Surrogate-model predictions

estimated r2SCAN+rVV10 predicts that a film of trigonal Ti3O(0001) on orthorhombic BaSi2O5(100) (remark: this method failed a lab check: work of separation) has an ideal work of separation (W_sep) of 0.4 J m-2.